Machine-learning estimates, not calculations

4H-SiC, pair made of C-site Fe and Si-site As (Fe_C–As_Si) | ML-predicted DFT-HSE06 (remark: shallow levels aren't counted) | (3+/2+) level's depth below the conduction band minimum 2.99 eV